Properties predicted by machine learning for materials that may not exist (not first-principles results)

Q: What does ML-r²SCAN+U give for Co7Te3O20 [P2/m, no. 10]?
A: The predicted bandgap energy is 0.13 eV.